Estimated by a model fitted to DFT

With surrogate HSE06, we obtain for F on O's site next to Ga on Hf's site in hafnon, HfSiO4 an energy released by the reaction F_O(-1) + Ga_Hf(-1) → F_O–Ga_Hf(-2) of 0.56 eV.
With ML-HSE06, we obtain for an O interstitial beside a Mn interstitial in polar orthorhombic HfO2 a binding energy (positive if they attract) (between neutral defects) of 3.03 eV.
With ML-HSE06, we obtain for As on N's site next to I on N's site in wurtzite AlN an energy released by the reaction As_N(0) + I_N(0) → As_N–I_N(0) of 0.28 eV.
Calculations on the Al_Ca substitutional defect paired with a vacant F site at nearest-neighbour distance in CaF2 (Fm-3m) with surrogate HSE06 yield a fixed-charge binding energy for Al_Ca(0) + v_F(-1) → Al_Ca–v_F(-1) of 0.81 eV.
With ML-predicted HSE06, we obtain for the nearest-neighbour pair of S at a site normally held by O and an interstitial K atom in rutile GeO2 (P42/mnm) a binding energy (Fermi level at the conduction band's bottom) of 0.13 eV.
With surrogate HSE06, we obtain for substitutional germanium on the indium site adjacent to vanadium at an interstitial site in cubic In2O3 a binding energy Eb (Fermi level at the host's own trapped hole's level, positive = bound) of -0.59 eV.
With ML-HSE06, we obtain for a nearest-neighbor pair of substitutional Re on the Al sublattice and Na at an Al site in corundum (Al2O3) a defect-pair binding energy for Na_Al(-2) + Re_Al(+2) → Na_Al–Re_Al(0) of 2.02 eV.
With ML-HSE06, we obtain for the Ba_Ga-Sc_Ga complex in wurtzite GaN (P63mc) a binding energy (positive if they attract) (Ba_Ga(0) + Sc_Ga(0) → Ba_Ga–Sc_Ga(0)) of 0.13 eV.